A fitted model's guesses for real and hypothetical materials:

We ran ML-r2SCAN on C<sub>7</sub>H<sub>9</sub>N<sub>3</sub>O<sub>2</sub> (space group P-1) and found that its hole mass is 7.4 m_e.
When Ag<sub>3</sub>TaO<sub>4</sub> (space group P312) is calculated with ML-HSE06, the estimated band gap is 2.18 eV.